crystal & symmetry & case & functional & remark & result \\
\hline
Ba1 Bi2 Se4 & Cc & - & ML-r2SCAN+rVV10 & - & hole mass 1.1 m_e \\
Co (100) [Fm$\bar{3}$m]/Zr$_3$Ge (100) [P4$_2$/n] & - & - & ML-r2SCAN+rVV10 & this method failed a lab check & work of separation 3.8 J/m² \\
Au3Zn on c-BN(001) & - & - & ML-r2SCAN with HSE06 band edges & this method failed a lab check & electron barrier 3.2 eV \\
Hf1 Ni1 O3 & R$\bar{3}$ & - & ML-r2SCAN+U & - & shear modulus 76 GPa \\
bilayer of YSbTe$_4$ & - & - & ML-r2SCAN+rVV10 & this method failed a lab check & work of separation 0.33 J/m² \\
potassium oxide & Fm$\bar{3}$m & - & ML-r2SCAN & - & electronic permittivity 2.9 \\
Ge/Si0.0625Ge0.875Sn0.0625 on In0.4375Ga0.5625P(001) & - & - & ML-HSE06 with spin–orbit coupling & this method failed a lab check & electron barrier from the first layer into the second 0.0 eV \\
Ca1 Ge1 Ni1 Si2 (116) & I4mm & - & ML-r2SCAN & - & work function 4.0 eV \\
Ge1 Hg1 Ta4 Te4 & R3m & neutral Ta vacancy, Ta-rich & ML-r2SCAN & - & formation energy 2.3 eV \\
Pd (001) coating on KBr (110) & - & - & ML-r2SCAN+rVV10 with HSE06 band edges & - & electron barrier 2.4 eV \\
TaV2 on BeTe(001) & - & - & ML-r2SCAN & - & interface energy 0.9 J/m² \\
La5 Mg3 & Cmmm & - & ML-r2SCAN & - & bulk modulus 29 GPa \\
Al2 Sr1 (10$\bar{1}$2) & P6$_3$/mmc & - & ML-r2SCAN & - & work function 2.8 eV \\
β-(Al$_{0.375}$Ga$_{0.625}$)$_2$O$_3$/β-(Al$_{0.625}$Ga$_{0.375}$)$_2$O$_3$ heterostructure, (010) orientation, at the in-plane lattice constant of β-Al$_{0.25}$Ga$_{1.75}$O$_3$ & - & - & an ML model of a dielectric-dependent hybrid with spin–orbit coupling & this method failed a lab check & hole barrier from the first layer into the second 0.1 eV \\
Au1 Bi1 Ca1 Na3 Sb2 & P2$_1$/c & - & ML-r2SCAN+rVV10 & - & hole mass 0.4 m_e \\
ZnO/Al0.25Ga0.75N on AlN(10−10) & - & - & ML-HSE06 with spin–orbit coupling & this method failed a lab check & electron barrier from the first layer into the second 0.7 eV \\